Estimated by a model fitted to DFT

cubic BN, nearest-neighbour pair of Cr at an interstitial site and Ba substituting for B by surrogate HSE06 -> binding energy (positive if they attract) (Ba_B(0) + Cr_i(+2) → Ba_B–Cr_i(+2)) 1.52 eV
crystalline InGaZnO4, with Ga and Zn ordered in rows, complex of a Mg atom occupying an In site and an extra, interstitial F atom by surrogate HSE06 -> fixed-charge binding energy for Mg_In(0) + F_i(+1) → Mg_In–F_i(+1) 1.05 eV
2H-WS2 in P63/mmc, substitutional Y on the W sublattice next to a F_i interstitial by ML-HSE06 (remark: shallow levels aren't counted) -> -2/-3 thermodynamic level (from VBM) 1.27 eV
cuprite (Cu2O), Ba_Cu-Y_Cu pair by estimated HSE06 -> binding energy, neutral complex from neutral partners 0.19 eV
orthorhombic YF3, Au on interstitial sites [+3] by ML-HSE06 -> migration enthalpy 2.08 eV
α-quartz SiO2, nearest-neighbor pair of an extra, interstitial beryllium atom and an yttrium atom occupying a silicon site by surrogate HSE06 -> binding energy when E_F lies at the valence band's top 0.44 eV
silicon, Ge_Si-Sc_Si pair by ML-predicted HSE06 (remark: shallow levels aren't counted) -> transition level below conduction band (0/-1) 0.82 eV
HfZrO4 in Pc, nearest-neighbour pair of In on the Hf sublattice and In on the Zr sublattice, an ordered alloy by ML-predicted HSE06 -> pair binding energy (In_Hf(0) + In_Zr(0) → In_Hf–In_Zr(0)) 0.76 eV
rock-salt MgO, Li substituting for Mg in the first coordination shell of the As-on-Mg substitution by ML-HSE06 -> binding energy for all-neutral constituents 5.17 eV
β-Ga2O3, S on the O sublattice and an extra Ni atom between lattice sites on neighbouring sites by ML-predicted HSE06 -> Fermi-level-dependent binding energy at the host's own trapped hole's level -1.93 eV
La2O3, Nb substituting La and migrating via a La vacancy carrying total charge -1, hexagonal by ML-HSE06 -> rate-limiting migration barrier 2.06 eV
θ-Al2O3 in C2/m, F atom occupying an O site next to an extra, interstitial Mn atom by estimated HSE06 -> binding energy (positive if they attract) (F_O(+1) + Mn_i(+3) → F_O–Mn_i(+4)) -1.52 eV
bulk 2H-WSe2, substitutional C on the W site and the P-on-W substitution on neighbouring sites by ML-predicted HSE06 (remark: shallow levels aren't counted) -> transition level above valence band (-1/-2) 1.01 eV
polar orthorhombic HfO2, complex of a Ba_Hf substitution and a Zr atom occupying a Hf site by ML-HSE06 -> binding energy of the complex formed via Ba_Hf(-2) + Zr_Hf(0) → Ba_Hf–Zr_Hf(-2) 0.04 eV
rutile TiO2, F_O substitutional defect paired with C substituting for Ti at nearest-neighbour distance by surrogate HSE06 -> complex binding energy with E_F at the host's own trapped hole's level 0.47 eV
Y3Al5O12 in Ia-3d, Ge_i, q = +2, garnet by ML-HSE06 -> rate-limiting migration barrier 0.83 eV
4H-SiC, nearest-neighbor pair of substitutional S on the C sublattice and O on the Si site by ML-estimated HSE06 -> E_B (neutral) 3.88 eV
cubic Sc2O3 in Ia-3, interstitial Mn atom and a single As atom replacing Sc side by side by estimated HSE06 -> fixed-charge binding energy for As_Sc(0) + Mn_i(+2) → As_Sc–Mn_i(+2) 1.22 eV
β-Si3N4 in P63/m, nearest-neighbour configuration of O at an interstitial site and the Zr-on-Si substitution by surrogate HSE06 -> binding energy (positive if they attract) (Zr_Si(0) + O_i(-2) → Zr_Si–O_i(-2)) 1.25 eV
tetragonal SrTiO3 in I4/mcm, complex of Be replacing a Ti atom and a Si atom occupying a Ti site by ML-predicted HSE06 -> energy gain upon Be_Ti(-2) + Si_Ti(0) → Be_Ti–Si_Ti(-2) 0.08 eV
zinc-blende CdTe, F atom at an interstitial site beside Na at a Cd site by ML-estimated HSE06 -> E_B (neutral) 0.89 eV
HfSiO4 in I41/amd, single Mg atom replacing Hf and a single H interstitial side by side by surrogate HSE06 (remark: shallow levels aren't counted) -> energy of the +1/-1 transition above the valence band top 0.59 eV
zinc-blende GaAs, fluorine at an arsenic site next to a zinc atom occupying a gallium site by surrogate HSE06 (remark: shallow levels aren't counted) -> +1/-1 level, VBM-referenced 1.06 eV
ZrSiO4, As_i with charge 0, zircon-type by ML-predicted r2SCAN -> long-range migration barrier 0.5 eV
SiGe in F-43m, Co migration by the interstitial mechanism, ordered zinc-blende, charge +2 by ML-predicted r2SCAN -> long-range migration barrier 0.64 eV
wurtzite GaN, Te-on-N substitution as a nearest neighbour of Mn at an interstitial site by ML-predicted HSE06 -> fixed-charge binding energy (q = +4) -1.42 eV
Si2N2O in Cmc21, single Ti atom replacing Si paired with F on the O sublattice at nearest-neighbour distance by estimated HSE06 -> complex binding energy with E_F at the conduction band's bottom -0.19 eV
zinc-blende AlAs in F-43m, Sc atom occupying an Al site paired with W in place of one Al atom by ML-predicted HSE06 -> E_B (neutral) 0.14 eV
wurtzite AlN, Sc_Al-Y_Al pair by ML-predicted HSE06 (remark: shallow levels aren't counted) -> 0/-1 transition level relative to the CBM (downward) 0.12 eV
ZnTe, Mg_Zn–V_Zn complex in charge state -2, zinc-blende by ML-predicted r2SCAN -> migration barrier 1.27 eV
rutile stannic oxide in P4_2/mnm, pair made of a S-on-O substitution and a vanadium interstitial defect by ML-DFT-HSE06 (remark: shallow levels aren't counted) -> (2+/3+) charge transition level above the VBM 2 eV
monoclinic ZrO2 in P21/c, Ba_Zr substitutional defect directly beside the Ni interstitial by estimated HSE06 -> pair binding energy (Ba_Zr(-2) + Ni_i(0) → Ba_Zr–Ni_i(-2)) 0.48 eV